Estimated by a model fitted to DFT

Formula & Symmetry & System & Theory & Remark & Result \\
\hline
monoclinic Ga2O3 & - & single Cu interstitial and the Fe-on-Ga substitution side by side & surrogate HSE06 & shallow levels aren't counted & ε(+2/+1) referenced to the valence band edge 1.94 eV \\
o-HfO2 & Pca21 & Ca incorporated on the Hf sublattice next to a vanadium interstitial & ML-estimated HSE06 & shallow levels aren't counted & transition level above valence band (-4/-5) 6.06 eV \\
wurtzite BeO & P63mc & hafnium in place of one beryllium atom paired with niobium on the beryllium site & estimated HSE06 & shallow levels aren't counted & transition level for +2/+1 relative to the VBM 5.51 eV \\
hexagonal GaN & - & In on Ga's site next to interstitial Mn & ML-predicted HSE06 & shallow levels aren't counted & +3/+2 charge-state transition energy above the VBM 0.58 eV \\
HfZrO4 & Pc & complex of a Ba atom occupying a Hf site and Si on the Hf site, an ordered alloy & ML-HSE06 & shallow levels aren't counted & energy of the 0/-2 transition above the valence band top 1.86 eV \\
monoclinic ZrO2 & - & complex of beryllium replacing a zirconium atom and beryllium in place of one zirconium atom & surrogate HSE06 & shallow levels aren't counted & ε(-2/-4) referenced to the valence band edge 2.14 eV \\
β-Si3N4 & - & complex of a Hf atom occupying a Si site and Zr substituting for Si & ML-predicted HSE06 & shallow levels aren't counted & transition level above valence band (-1/-2) 4.74 eV \\
4H-SiC & - & Ga_Si-N_i complex & ML-HSE06 & shallow levels aren't counted & energy of the -1/-2 transition above the valence band top 2.67 eV \\